Machine-learning estimates, not calculations

wurtzite AlN (P63mc), As on Al's site next to Cd on Al's site by surrogate hybrid DFT (HSE06) => binding energy (positive if they attract) (Fermi level at the valence band's top) 0.09 eV
BN (boron nitride) (F-43m), vacancy-assisted diffusion of substitutional Be on B sites, zinc-blende, 4- charge state by surrogate DFT (r2SCAN) => migration barrier 2.95 eV
MgO (magnesium monoxide) (Fm-3m), interstitial Ar (Ar_i) diffusion, rock-salt, 2- charge state by surrogate DFT (r2SCAN) => migration barrier 1.62 eV
Ga2O3 (gallium sesquioxide) (C2/m), vacancy-assisted diffusion of substitutional Lu on Ga sites, β-phase, 3- charge state by estimated DFT (r2SCAN) => migration barrier 2.12 eV
monoclinic zirconium(IV) oxide, complex formed by a Re dopant on a Zr site and the Zr vacancy by ML-hybrid DFT (HSE06) (remark: shallow levels aren't counted) => transition level below conduction band (-3/-4) 0.67 eV
m-hafnium(IV) oxide, complex formed by a Ti dopant on a Hf site and a Fe interstitial defect by ML-hybrid DFT (HSE06) (remark: shallow levels aren't counted) => transition level above valence band (+1/0) 3.32 eV
tungstenite (tungsten(IV) sulfide) (P6_3/mmc), complex formed by a Cl dopant on a S site and a Si dopant on a S site by ML-estimated hybrid DFT (HSE06) => binding energy (positive if they attract) (Fermi level at the conduction band's bottom) 0.72 eV
HfSiO4 (hafnium(IV) silicate) (I4_1/amd), complex formed by a Zr dopant on a Si site and the Si vacancy by surrogate hybrid DFT (HSE06) => binding energy (positive if they attract) (Fermi level at the valence band's top) 0.77 eV
ZB gallium monoarsenide, complex formed by a Sc dopant on a Ga site and a Se dopant on an As site by estimated hybrid DFT (HSE06) => binding energy (positive if they attract) (Sc_Ga(0) + Se_As(+1) → Sc_Ga–Se_As(+1)) 0.18 eV
GaN (gallium mononitride) (P6_3mc), vacancy-assisted diffusion of substitutional As on N sites, wurtzite, 1- charge state by ML-predicted DFT (r2SCAN) => migration barrier 4.35 eV
α-quartz silicon(IV) oxide, complex formed by a Fe dopant on a Si site and a Sb dopant on a Si site by ML-estimated hybrid DFT (HSE06) => binding energy (positive if they attract) (Fe_Si(0) + Sb_Si(+1) → Fe_Si–Sb_Si(+1)) 0.26 eV
ordered Hf0.5Zr0.5O2 (Pc), complex formed by a Ca dopant on a Hf site and a W dopant on a Hf site, ordered alloy phase by estimated hybrid DFT (HSE06) => binding energy (positive if they attract) (Ca_Hf(-2) + W_Hf(-1) → Ca_Hf–W_Hf(-3)) -0.21 eV